ML estimates for materials that may not exist.

NaSc₂Al₂O₂ (space group R-3m, rhombohedral) was studied in ML-r²SCAN, where its atomisation energy per atom equals 5.03 eV atom⁻¹.
Within ML-r²SCAN+rVV10, MgIn₂Se₂S₂ (space group R-3m, rhombohedral) is found to have an electron eff. mass (ab plane) of 0.185 m0.